{"formula": "Tl2Mo3O12", "sg": "Pbcn", "xc": "ML-DFT-r2SCAN", "mean electron effective mass [electron masses]": 2.64}
{"formula": "tetragonal Cu2GaGePS3", "sg": "I4mm, tetragonal", "xc": "ML-DFT-r2SCAN", "mean electron effective mass [electron masses]": 0.28}
{"formula": "tetragonal AsH2LiLuNa", "sg": "P4/nmm, tetragonal", "xc": "ML-DFT-r2SCAN", "mean electron effective mass [electron masses]": 0.39}
{"formula": "orthorhombic cesium strontium fluoride (Cs4Sr3F10)", "sg": "Fmm2, orthorhombic", "xc": "ML-DFT-r2SCAN", "mean electron effective mass [electron masses]": 0.50}
{"formula": "triclinic ClH3INSn", "sg": "P-1, triclinic", "xc": "ML-r²SCAN+rVV10", "mean electron effective mass [electron masses]": 0.68}
{"formula": "cubic lithium manganese chloride (Li6MnCl8)", "sg": "Fm-3m, cubic", "xc": "ML-r²SCAN+U+rVV10", "mean electron effective mass [electron masses]": 4.9}
{"formula": "Mg3Ge3Au6S4O8", "sg": "I-42m", "xc": "ML-DFT-r2SCAN", "mean electron effective mass [electron masses]": 0.41}
{"formula": "tetragonal rubidium cesium gadolinium fluoride (RbCs2GdF6)", "sg": "I4/m, tetragonal", "xc": "ML-DFT-r2SCAN", "mean electron effective mass [electron masses]": 0.50}
{"formula": "cubic CF32Ge7", "sg": "I-43m, cubic", "xc": "ML-DFT-r2SCAN", "mean electron effective mass [electron masses]": 0.85}
{"formula": "monoclinic FSSn", "sg": "C2/m, monoclinic", "xc": "ML-r²SCAN+rVV10", "mean electron effective mass [electron masses]": 0.53}
{"formula": "triclinic CrH2MgO10P2Ti", "sg": "P-1, triclinic", "xc": "ML-r²SCAN+U", "mean electron effective mass [electron masses]": 10.3}
{"formula": "tetragonal AgF5N4Ni2", "sg": "I4/mmm, tetragonal", "xc": "ML-r²SCAN+rVV10", "mean electron effective mass [electron masses]": 7.5}